# A fitted model's guesses for known or invented materials (not calculations)

Cu(111) on PbWO4(101) (scheelite structure)
functional: ML-r²SCAN+rVV10
remark: this method failed a lab check
equilibrium contact angle: 132 degrees

Ba(110) on SrHfO3(001) (orthorhombic perovskite structure)
functional: ML-r²SCAN+rVV10
remark: this method failed a lab check
equilibrium contact angle: 0 degrees

W2C(111) covered by Ce(001)
functional: ML-r²SCAN+rVV10
remark: this method failed a lab check
equilibrium contact angle: 0 degrees

Ti-terminated Ti5Si3(0001) covered by Au(111)
functional: ML-r²SCAN+rVV10
remark: this method failed a lab check
equilibrium contact angle: 1 degrees

Pd(111) on TaN(10−11) (ε-TaN structure)
functional: ML-r²SCAN+rVV10
remark: this method failed a lab check
equilibrium contact angle: 16 degrees

BaO-terminated BaZrO3(001) covered by Sr(001)
functional: ML-r²SCAN+rVV10
remark: this method failed a lab check
equilibrium contact angle: 19 degrees

TeO2(100) covered by W(110)
functional: ML-r²SCAN+rVV10
remark: this method failed a lab check
equilibrium contact angle: 103 degrees

Al-terminated Nb2AlC(0001) covered by Rh(111)
functional: ML-r²SCAN+rVV10
remark: this method failed a lab check
equilibrium contact angle: 25 degrees

Sr-terminated SrMoO3(001) covered by Os(0001)
functional: ML-r²SCAN+rVV10
remark: this method failed a lab check
equilibrium contact angle: 123 degrees

SrVO3(110) covered by Rh(111)
functional: ML-r²SCAN+rVV10
remark: this method failed a lab check
equilibrium contact angle: 118 degrees

CuAu(101) on V-ended V3Si(001) (A15 structure)
functional: ML-r²SCAN+rVV10
remark: this method failed a lab check
equilibrium contact angle: 0 degrees

YB-terminated YB2(11−21) covered by TiAl(101)
functional: ML-r²SCAN+rVV10
remark: this method failed a lab check
equilibrium contact angle: 56 degrees

LaAlO3(10−10) covered by CuZn(110)
functional: ML-r²SCAN+rVV10
remark: this method failed a lab check
equilibrium contact angle: 121 degrees

AgMg(110) on Pd2Si(11−21) (Fe2P structure)
functional: ML-r²SCAN+rVV10
remark: this method failed a lab check
equilibrium contact angle: 0 degrees

PtSi(111) covered by CuPd(110)
functional: ML-r²SCAN+rVV10
remark: this method failed a lab check
equilibrium contact angle: 52 degrees

Sr-terminated SrHfO3(010) covered by Mg(0001)
functional: ML-r²SCAN+rVV10
remark: this method failed a lab check
equilibrium contact angle: 84 degrees

NaTaO3(001) covered by Ni(111)
functional: ML-r²SCAN+rVV10
remark: this method failed a lab check
equilibrium contact angle: 122 degrees

WB(110) covered by Tl(0001)
functional: ML-r²SCAN+rVV10
remark: this method failed a lab check
equilibrium contact angle: 0 degrees

C54-structured TiSi2(010) covered by Ni(111)
functional: ML-r²SCAN+rVV10
remark: this method failed a lab check
equilibrium contact angle: 48 degrees

Pd(111) on SiC(110) (zinc blende structure)
functional: ML-r²SCAN+rVV10
remark: this method failed a lab check
equilibrium contact angle: 11 degrees

Al(111) on Mo2C(101) (ζ-Fe2N structure)
functional: ML-r²SCAN+rVV10
remark: this method failed a lab check
equilibrium contact angle: 0 degrees

KCl(001) covered by Re(0001)
functional: ML-r²SCAN+rVV10
remark: this method failed a lab check
equilibrium contact angle: 150 degrees

Co(0001) on Hf-ended HfB2(0001) (aluminium diboride structure)
functional: ML-r²SCAN+rVV10
remark: this method failed a lab check
equilibrium contact angle: 17 degrees

β-gallia-structured Al2O3(100) covered by Zn(0001)
functional: ML-r²SCAN+rVV10
remark: this method failed a lab check
equilibrium contact angle: 108 degrees

TiN(001) on B-ended Ta2B(001) (CuAl2 structure)
functional: ML-r²SCAN+rVV10
remark: this method failed a lab check
equilibrium contact angle: 56 degrees

TaB(111) covered by Ni(111)
functional: ML-r²SCAN+rVV10
remark: this method failed a lab check
equilibrium contact angle: 17 degrees

Rh(111) on HfSi(111) (FeB structure)
functional: ML-r²SCAN+rVV10
remark: this method failed a lab check
equilibrium contact angle: 32 degrees

MgO(110) covered by Sr(111)
functional: ML-r²SCAN+rVV10
remark: this method failed a lab check
equilibrium contact angle: 2 degrees

GaPO4(01−12) covered by Au(001)
functional: ML-r²SCAN+rVV10
remark: this method failed a lab check
equilibrium contact angle: 126 degrees

Al(001) on Si-ended Mo5Si3(110) (W5Si3 structure)
functional: ML-r²SCAN+rVV10
remark: this method failed a lab check
equilibrium contact angle: 11 degrees

Mo(110) on Sr-ended SrSnO3(010) (orthorhombic perovskite structure)
functional: ML-r²SCAN+rVV10
remark: this method failed a lab check
equilibrium contact angle: 132 degrees

MgF2(110) covered by Pd(111)
functional: ML-r²SCAN+rVV10
remark: this method failed a lab check
equilibrium contact angle: 133 degrees